Estimates from a network trained on simulations (not first-principles results).

With ML-r2SCAN+rVV10, we obtain for amorphous Te54Se46 oxide (remark: a learned potential made the glass) an avg. bond length of 1.927 Å.
Calculations on Ra5NdN5 [C2/m] with ML-r²SCAN yield a θ_Debye of 171 K.
With ML-r²SCAN, we obtain for Hf3ZrIn4Ga8 [Pmc21] a density of states at the Fermi level with spin-orbit coupling of 0.336 per eV per atom.
Calculations on La₂SZn₈ [P4/mmm] with ML-r²SCAN yield a Ranganathan–Ostoja-Starzewski anisotropy index of 0.36.